Surrogate-model predictions for possibly hypothetical materials (not calculations)

At the ML-r2SCANh level, rhombohedral LaY31O48 (R-3, #148) shows a predicted band gap of 5.56 eV. At the ML-r2SCAN meta-GGA level, tetragonal Au5PdCu4 (P4/mmm, #123) shows a shear modulus of 31.1 GPa. At the ML-r2SCAN+rVV10 level, non-crystalline SiLaAlOxNy (Si:La:Al = 67:18:15, O:N = 41:59) (remark: a learned potential made the glass) shows a density of 3.76 g/cm³. According to ML-r2SCAN meta-GGA, sulfur in ruthenium at 450 K has a free energy of segregation to grain boundaries of -1.70 eV. At the ML-r2SCAN+U level, a neutral O monovacancy in orthorhombic ZnSi2O5 (Cccm, #66) (O-rich) shows a formation energy of 5.33 eV. At the ML-r2SCAN+rVV10 with HSE06 band edges level, a film of Ir(001) on LaGaO3(120) shows an electron barrier of 2.82 eV. According to ML-r2SCAN meta-GGA, the (100) surface of monoclinic SrY4Zr5O17 (P2_1/m, #11) (from the bulk band edges) has an ionization potential of 5.56 eV. At the ML-r2SCAN+rVV10 level, the NiSi2(110)/1L-WSSe (S side down) contact shows a unrelaxed work of separation of 0.36 J/m². According to ML-HSE06 hybrid DFT, NaIn2F7 (Cmmm) has an electronic permittivity of 2.10. At the ML-r2SCAN+rVV10 with HSE06 band edges level, monolayer PtSe2 on TiSe2 (remark: this method failed a lab check) shows an electron barrier of 1.24 eV. According to ML-r2SCAN meta-GGA, YCrOTe2 (C2/m) has a shear modulus of 34.9 GPa. According to ML-r2SCAN+rVV10, the graphite/1L-α-In2Se3 (tetrahedral In down) contact has a unrelaxed work of separation of 0.27 J/m². At the ML-HSE06 hybrid DFT level, rhombohedral KNaTa2O6 (R3m, #160) shows a predicted band gap of 3.81 eV. At the ML-r2SCAN+rVV10 level, trigonal CdSe2O6F2 (P-3, #147) shows a mean electron effective mass of 0.60 electron masses. According to ML-RPBE, the (105) surface of tetragonal In3Sn4 (I4/mmm, #139) has an adsorption energy of O by RPBE of 0.57 eV. According to ML-r2SCAN meta-GGA, rhombohedral La6Si3TcO18 (R-3, #148) has a formation energy of -3.31 eV per atom. According to ML-r2SCAN+rVV10, a tetragonal Bi2O2Te(112)/CaCu5-type ThIr5(0001) junction (remark: this method failed a lab check) has a work of separation of 2.44 J/m². At the ML-r2SCAN meta-GGA level, K3NaRe2O9 (P63/mmc) (remark: without LO-TO splitting) shows a highest zone-center phonon frequency of 928 cm⁻¹. According to ML-r2SCAN meta-GGA, the (102) surface of YRhIrGe2 (P4/nmm) has a work function of 4.21 eV. According to ML-r2SCAN+rVV10, monoclinic As11H15I6NO3 (P2_1, #4) has a predicted band gap of 1.28 eV. According to ML-r2SCAN+rVV10, SrTi2Sb2O (P4/mmm) has a formation energy of -1.58 eV per atom. At the ML-r2SCAN meta-GGA level, tetragonal V2CoPd (P4/mmm, #123) shows a predicted band gap of 0.00 eV. At the ML model of a dielectric-dependent hybrid + spin-orbit coupling level, the SrHfO3–PbHfO3 heterointerface on a (001) GdScO3 substrate (remark: this method failed a lab check) shows an electron barrier from the first layer into the second of -1.86 eV. According to ML-r2SCAN meta-GGA, hexagonal Zn3InGaN4 (P6_3mc, #186) has a bulk modulus of 155 GPa.